Estimates, from a fitted model

Columns: ML-estimated enthalpy of formation [eV/atom]; ML-estimated bulk modulus [GPa]; ML-estimated volume per atom [Å³]; ML-estimated shear modulus [GPa]; ML-estimated highest phonon frequency [cm^-1]
KBaAlN2O8 is -1.73 42.8 13.57 24.1 1300
VH4 is -0.03 67 6.22 40.8 1700
ZrSi2S6 is -1.12 24.2 22.9 15.9 610
InMnCo2 is -0.10 145 13.56 64 250
ZnTePdPt3O12 is -0.87 180 11.23 70 740
Si5O6 is -2.48 61 13.40 47.8 1000
CaCdC2O6 (space group R-3, rhombohedral) is -2.03 91 11.71 36.4 1400
V2B is -0.60 237 10.61 176 680